ML estimates for known or invented materials:

Si34.8Ba6.1O25.4N33.6 glass by ML-r2SCAN+rVV10 (remark: a learned potential made the glass) => elastic modulus 123 GPa
cubic AcCu3F12 (Im-3m) by ML-HSE06 => estimated Eg 2.97 eV
trigonal SnTi2Ac2Si2O13(11-20) (P312) by ML-r²SCAN => ionization potential (IP) 6.81 eV
orthorhombic Al2B5(111) (Cmcm) by ML-r²SCAN => work function φ 4.24 eV
triclinic ordered ErAgTe0.5Se0.6S0.9 (P-1) by ML-r²SCAN => isotope-pure κph at room temperature, averaged over directions (BTE, r2SCAN) 0.67 W m-1 K-1
amorphous Ga37Se63 by an ML model of a learned potential => mass per unit volume 4.47 g cm⁻³
orthorhombic perovskite BaTiO3 (100) contacted by Sn (110) by ML-r2SCAN+rVV10 with HSE06 band edges (remark: this method failed a lab check) => electron injection barrier 0.32 eV
cubic AlBaNaH6 (F-43m) by ML-r²SCAN => effective mass of holes 0.94 mₑ
trigonal Au4Pt3Te2(11-23) (P31m) by ML-RPBE => DFT-RPBE CO adsorption energy -1.19 eV
Ti21.1Al14.7O64.2 glass by ML-r2SCAN+rVV10 (remark: a learned potential made the glass) => formation energy E_f -3.26 eV per atom
triclinic Ra2P2S6(001) (P-1), from the bulk band edges by ML-r2SCAN+rVV10 => ionization potential (IP) 5.65 eV
Sr2Cu36Ag3Pd13Rh3 (F-43m), (110) surface by ML-r²SCAN => r²SCAN adsorption energy of S -2.17 eV
orthorhombic PdNiMo (Pmmn), neutral nickel vacancy (V_{Ni}), Ni-rich by ML-r²SCAN => formation enthalpy 2.09 eV
amorphous Mo62Hf25Si13 oxide by ML-r2SCAN+rVV10 (remark: a learned potential made the glass) => elastic modulus 54 GPa
ML ZrSe3 in contact with Ni (111) by ML-r2SCAN+rVV10 with HSE06 band edges (remark: this method failed a lab check) => electron injection barrier 0.23 eV
tetragonal In3BiTe2(110) (I4/mmm) by ML-r2SCAN+rVV10 => surface energy 0.43 J m⁻²